Surrogate-model predictions

ML-r²SCAN+rVV10 run on rhombohedral LiPb (01-12) deposited on orthorhombic SiSe2 (010) (remark: this method failed a lab check: work of separation) finished: work of separation = 0.31 J/m²
ML-r²SCAN+rVV10 run on orthorhombic BaCO3 (100) deposited on orthorhombic Ca2Sn (100) finished: work of separation = 0.87 J/m²